tetragonal ScPt$_{5}$Lu [P4/mmm, no. 123]
functional: ML-DFT-r2SCAN
C$_{abs}$/V of a small sphere in water (700–1350 nm): 5.27 μm²/μm³

orthorhombic Hf$_{3}$VNi$_{4}$Ir$_{4}$ [Cmcm, no. 63]
functional: ML-DFT-r2SCAN
C$_{abs}$/V of a small sphere in water (700–1350 nm): 3.46 μm²/μm³

orthorhombic La$_{2}$Pd$_{2}$ZnAl [Ibam, no. 72]
functional: ML-DFT-r2SCAN
C$_{abs}$/V of a small sphere in water (700–1350 nm): 4.98 μm²/μm³

tetragonal HfZn$_{2}$Cu$_{3}$Sn$_{2}$Pt$_{6}$ [I4/mmm, no. 139]
functional: ML-DFT-r2SCAN
C$_{abs}$/V of a small sphere in water (700–1350 nm): 4.82 μm²/μm³

orthorhombic Au$_{3}$GaSi [Cmcm, no. 63]
functional: ML-DFT-r2SCAN
C$_{abs}$/V of a small sphere in water (700–1350 nm): 4.25 μm²/μm³

SrMgNi3 [I4mm]
functional: ML-DFT-r2SCAN
C$_{abs}$/V of a small sphere in water (700–1350 nm): 5.57 μm²/μm³

Zr6Co23 [Fm-3m]
functional: ML-DFT-r2SCAN
C$_{abs}$/V of a small sphere in water (700–1350 nm): 3.97 μm²/μm³

Ni3Pt2Ga3 [Cmmm]
functional: ML-DFT-r2SCAN
C$_{abs}$/V of a small sphere in water (700–1350 nm): 4.52 μm²/μm³

hexagonal Ca$_{2}$Ni$_{3}$Zn [P6$_{3}$/mmc, no. 194]
functional: ML-DFT-r2SCAN
C$_{abs}$/V of a small sphere in water (700–1350 nm): 5.09 μm²/μm³

monoclinic Hf$_{2}$Sn$_{2}$Al$_{7}$ [C2/m, no. 12]
functional: ML-DFT-r2SCAN
C$_{abs}$/V of a small sphere in water (700–1350 nm): 3.25 μm²/μm³

cubic TaRe$_{2}$Al [Fm$\bar{3}$m, no. 225]
functional: ML-DFT-r2SCAN
C$_{abs}$/V of a small sphere in water (700–1350 nm): 6.63 μm²/μm³

SmPt4In [F-43m, cubic]
functional: ML-DFT-r2SCAN
C$_{abs}$/V of a small sphere in water (700–1350 nm): 4.73 μm²/μm³

monoclinic Sc$_{3}$Al$_{2}$Ag$_{5}$O$_{8}$ [Cm, no. 8]
functional: ML-DFT-r2SCAN
C$_{abs}$/V of a small sphere in water (700–1350 nm): 10.0 μm²/μm³

rhombohedral Nb$_{2}$Cu$_{3}$Si [R$\bar{3}$m, no. 166]
functional: ML-DFT-r2SCAN
C$_{abs}$/V of a small sphere in water (700–1350 nm): 4.62 μm²/μm³

hexagonal LaCo$_{4}$Ag [P$\bar{6}$m2, no. 187]
functional: ML-DFT-r2SCAN
C$_{abs}$/V of a small sphere in water (700–1350 nm): 4.71 μm²/μm³

hexagonal CaYPt$_{4}$Cu$_{2}$ [P$\bar{6}$m2, no. 187]
functional: ML-DFT-r2SCAN
C$_{abs}$/V of a small sphere in water (700–1350 nm): 4.89 μm²/μm³